Estimates, from a fitted model

# ML-estimated fundamental band gap [eV]; ML-estimated bulk modulus B [GPa]; ML-estimated characteristic Debye temperature [kelvin]; ML-estimated thermal conductivity [W/(m K)]
Mg0.27Mn0.73GeN2 = 2.72, 161, 550, 8.6
Ho2Se3 = 2.01, 60, 230, 1.98
MoS0.97Se1.03 = 1.66, 53, 280, 32.6
Na0.03Li0.97EuH3 = 1.50, 42.1, 450, 5.2
Co4La2O9 = 1.19, 147, 430, 4.06
Mn3Cs3LiICl9 = 4.73, 20.5, 180, 0.60
Ba4InAg0.9Cu0.1Se6 = 2.20, 41.8, 200, 0.60
WK2O3 = 1.77, 52, 280, 3.32